Compound, Symmetry, Method, Result
Mg4Pt3, No. 148, ML-r²SCAN, reflectance at 650 nm 67.4 %
Y2Zn6Ga, No. 164, ML-r²SCAN, lowest plasmon excitation energy 13.3 eV